Machine-learning estimates, not calculations

estimated r2SCAN+rVV10 gives ScS(100) on t-HfO2(100) (remark: this method failed a lab check: work of separation) a separation work of 1.22 J/m^2.

estimated r2SCAN+rVV10 predicts that Th(111) on AgScO2(11-20) (remark: this method failed a lab check: work of separation) has a separation work of 3.1 J/m^2.

estimated r2SCAN+rVV10 gives Cr3C(001) on Ni3Sn4(100) a separation work of 4.35 J/m^2.

estimated r2SCAN+rVV10 predicts that a film of Zn(0001) on SrHfO3(001) (orthorhombic perovskite structure) (remark: this method failed a lab check: a work of adhesion's change between two substrates) has an ideal work of separation (W_sep) of 0.83 J/m^2.

estimated r2SCAN+rVV10 gives β-Co(110) on Cu6Sn5(100) a separation work of 3.11 J/m^2.

estimated r2SCAN+rVV10 gives Ru5Si3(110) on BaMg2As2(0001) (remark: this method failed a lab check: work of separation) a separation work of 2.27 J/m^2.

estimated r2SCAN+rVV10 predicts that RbHoS2(0001) on K2PtS2(011) has a separation work of 0.51 J/m^2.

estimated r2SCAN+rVV10 gives VTc(111) on SiO2(100) [P43212] (remark: this method failed a lab check: work of separation) a separation work of 3.34 J/m^2.

estimated r2SCAN+rVV10 gives Au(111) on HfSi(210) (FeB structure) (remark: this method has passed no lab check, and failed one on pairs that react) an ideal work of separation (W_sep) of 2.65 J/m^2.

estimated r2SCAN+rVV10 predicts that TaN(10-10) [P-6m2] on TiO2(110) [P42/mnm] (remark: this method failed a lab check: work of separation) has a separation work of 1.2 J/m^2.

estimated r2SCAN+rVV10 gives SrPd5(10-10) on TlInSe2(211) (remark: this method failed a lab check: work of separation) a separation work of 1.86 J/m^2.

estimated r2SCAN+rVV10 predicts that P63/mmc Na3Sb(0001) on R-3m Bi2Te3(0001) has a separation work of 0.48 J/m^2.